Estimates for ideal, clean interfaces

Mo₃Te₄ (101̄1) [R3̄]/ScB₁₂ (110) [Fm3̄m] by surrogate r2SCAN+rVV10 => work of interfacial separation 1.35 J m⁻²
CoGa₃ (001) [P4₂/mnm]/NiB (010) [Cmcm] by surrogate r2SCAN+rVV10 => work of interfacial separation 2.7 J m⁻²
Pm-3m Ti3AlC(100) on R-3m CaCN2(01-12) by surrogate r2SCAN+rVV10 (remark: this method failed a lab check: work of separation) => work of interfacial separation 1.04 J m⁻²
Pm-3m ErMg(100) on Fm-3m CaO(100) by surrogate r2SCAN+rVV10 (remark: this method failed a lab check: work of separation) => work of interfacial separation 1.06 J m⁻²
P4/mbm Nb3Si2(111) on Pnna BiNbO4(010) by surrogate r2SCAN+rVV10 (remark: this method failed a lab check: work of separation) => work of interfacial separation 1.91 J m⁻²
Cu (100) [Fm3̄m]/CuNbO₃ (110) [C2/m] by surrogate r2SCAN+rVV10 (remark: this method failed a lab check: work of separation) => work of interfacial separation 1.18 J m⁻²
BaNb₇O₉ (001) [P4/mmm]/PdS (001) [P4₂/m] by surrogate r2SCAN+rVV10 (remark: this method failed a lab check: work of separation) => work of interfacial separation 1.51 J m⁻²
HgF₂ (110) [Fm3̄m]/Bi₂S₃ (100) [Pnma] by surrogate r2SCAN+rVV10 => work of interfacial separation 0.79 J m⁻²
TaB₂ (0001) [P6/mmm]/NaO (0001) [P6̄2m] by surrogate r2SCAN+rVV10 (remark: this method failed a lab check: work of separation) => work of interfacial separation 2.84 J m⁻²
Fe (110) [Im3̄m]/InGaZnO₄ (112̄0) [R3m] by surrogate r2SCAN+rVV10 (remark: this method failed a lab check: work of separation) => work of interfacial separation 2.12 J m⁻²
K₂S₃ (010) [Cmc2₁]/LuNbO₄ (010) [C2/c] by surrogate r2SCAN+rVV10 => work of interfacial separation 0.61 J m⁻²
ZrW₂ (100) [Fd3̄m]/Nb₅N₆ (101̄0) [P6₃/mcm] by surrogate r2SCAN+rVV10 => work of interfacial separation 4.93 J m⁻²
Ta₅B₆ (010) [Cmmm]/RuSb₂ (101) [Pnnm] by surrogate r2SCAN+rVV10 (remark: this method failed a lab check: work of separation) => work of interfacial separation 2.83 J m⁻²
P21/c Pd7Se2(001) on Pnma Sr2Sn(001) by surrogate r2SCAN+rVV10 (remark: this method failed a lab check: work of separation) => work of interfacial separation 2.33 J m⁻²
PrH₂ (111) [Fm3̄m]/Pt (100) [Fm3̄m] by surrogate r2SCAN+rVV10 => work of interfacial separation 3.81 J m⁻²
MgCN₂ (011̄2) [R3̄m]/CdAs₂O₆ (101̄1) [P3̄1m] by surrogate r2SCAN+rVV10 => work of interfacial separation 1.01 J m⁻²
Ni₃Sn₄ (001) [C2/m]/NbN (101̄1) [P6̄m2] by surrogate r2SCAN+rVV10 => work of interfacial separation 2.95 J m⁻²
Au (100) [Fm3̄m]/PrH₂ (111) [Fm3̄m] by surrogate r2SCAN+rVV10 => work of interfacial separation 2.14 J m⁻²
LiGa (111) [Fd3̄m]/Tl₂PtCl₆ (111) [Fm3̄m] by surrogate r2SCAN+rVV10 (remark: this method failed a lab check: work of separation) => work of interfacial separation 1.39 J m⁻²
Au (001)/AlF₃ (101̄0) (rhombohedral trifluoride type) by surrogate r2SCAN+rVV10 (remark: this method failed a lab check: a work of adhesion's change between two substrates) => work of separation (WoS) 0.24 J m⁻²
Y₂BiO₂ (103) [I4/mmm]/RbO (011) [Immm] by surrogate r2SCAN+rVV10 (remark: this method failed a lab check: work of separation) => work of interfacial separation 0.29 J m⁻²
SrMg (100) [Pm3̄m]/ZrOS (100) [P2₁3] by surrogate r2SCAN+rVV10 (remark: this method failed a lab check: work of separation) => work of interfacial separation 2.06 J m⁻²
Re (0001)/Ta-terminated TaB₂ (0001) (aluminium diboride type) by surrogate r2SCAN+rVV10 (remark: this method has passed no lab check, and failed one on pairs that react) => work of separation (WoS) 5.7 J m⁻²
P63/mmc Lu(0001) on I4/mcm Zr2Ni(110) by surrogate r2SCAN+rVV10 => work of interfacial separation 2.97 J m⁻²
IrSi (101) [Pnma]/CoAl (110) [Pm3̄m] by surrogate r2SCAN+rVV10 => work of interfacial separation 3.84 J m⁻²
CoGe (110) [C2/m]/CaO (100) [Fm3̄m] by surrogate r2SCAN+rVV10 (remark: this method failed a lab check: work of separation) => work of interfacial separation 0.84 J m⁻²
WC (101̄0) [P6̄m2]/MgO (100) [Fm3̄m] by surrogate r2SCAN+rVV10 (remark: this method failed a lab check: work of separation) => work of interfacial separation 1.17 J m⁻²
CuPd (110)/V₂C (111) (ζ-Fe2N type) by surrogate r2SCAN+rVV10 (remark: this method has passed no lab check, and failed one on pairs that react) => work of separation (WoS) 3.54 J m⁻²
Pm-3m TiRe(100) on P63mc CdS(11-20) by surrogate r2SCAN+rVV10 (remark: this method failed a lab check: work of separation) => work of interfacial separation 2.31 J m⁻²
Pm-3m ErMg(110) on I41/amd TiO2(112) by surrogate r2SCAN+rVV10 (remark: this method failed a lab check: work of separation) => work of interfacial separation 2.67 J m⁻²
SrCaSi (001) [Pnma]/BiF₃ (101) [Pnma] by surrogate r2SCAN+rVV10 => work of interfacial separation 2.46 J m⁻²
LiCl (100) [Fm3̄m]/SiO₂ (100) [I4̄2d] by surrogate r2SCAN+rVV10 => work of interfacial separation 0.98 J m⁻²